Machine-learning estimates, not calculations

NbB (111) [Cmcm] grown on BiNbO4 (010) [Pnna] / ML-estimated r2SCAN+rVV10 (remark: this method failed a lab check: work of separation) / ideal work of separation 1.32 J m⁻²
Pm-3m ZrRu(110) on R-3c Ni3C(10-14) / ML-estimated r2SCAN+rVV10 / ideal work of separation 4.61 J m⁻²
NbSb2 (20-1) [C2/m] grown on GeTe (110) [Fm-3m] / ML-estimated r2SCAN+rVV10 (remark: this method failed a lab check: work of separation) / ideal work of separation 0.56 J m⁻²
PaN (100) [Fm-3m] grown on FeNi3 (111) [Pm-3m] / ML-estimated r2SCAN+rVV10 / ideal work of separation 3.74 J m⁻²
PrCd (111) [Pm-3m] grown on RuAs2 (010) [Pnnm] / ML-estimated r2SCAN+rVV10 (remark: this method failed a lab check: work of separation) / ideal work of separation 2.75 J m⁻²
Cu3Au (100) [Pm-3m] grown on CuSe2 (010) [Pnnm] / ML-estimated r2SCAN+rVV10 / ideal work of separation 2.01 J m⁻²
Co (0001) [P63/mmc] grown on VB2 (10-12) [P6/mmm] / ML-estimated r2SCAN+rVV10 / ideal work of separation 4.26 J m⁻²
Cmcm YGe3(001) on R3c BaB2O4(11-20) / ML-estimated r2SCAN+rVV10 (remark: this method failed a lab check: work of separation) / ideal work of separation 0.94 J m⁻²
LaN (100) [Fm-3m] grown on NdOCl (001) [P4/nmm] / ML-estimated r2SCAN+rVV10 / ideal work of separation 0.44 J m⁻²
P63/mmc CrSb(10-10) on Pm-3m Ti3AlC(100) / ML-estimated r2SCAN+rVV10 / ideal work of separation 2.89 J m⁻²
ZrRu (100) [Pm-3m] grown on TaSb2 (20-1) [C2/m] / ML-estimated r2SCAN+rVV10 / ideal work of separation 2.92 J m⁻²
NbBO4 (100) [I41/amd] grown on AgScO2 (0001) [R-3m] / ML-estimated r2SCAN+rVV10 / ideal work of separation 0.93 J m⁻²
Mg (10-10) [P63/mmc] grown on BAs (110) [F-43m] / ML-estimated r2SCAN+rVV10 (remark: this method failed a lab check: work of separation) / ideal work of separation 1.58 J m⁻²
Sr3BiN (110) [Pm-3m] grown on K2Pt (110) [Fm-3m] / ML-estimated r2SCAN+rVV10 / ideal work of separation 0.66 J m⁻²
Ta2C (0001) [P-3m1] grown on Ca3Ti2O7 (100) [Cmc21] / ML-estimated r2SCAN+rVV10 (remark: this method failed a lab check: work of separation) / ideal work of separation 1.57 J m⁻²
C2/m BiSe2(100) on I4/mmm Ba2ZnN2(001) / ML-estimated r2SCAN+rVV10 / ideal work of separation 1.06 J m⁻²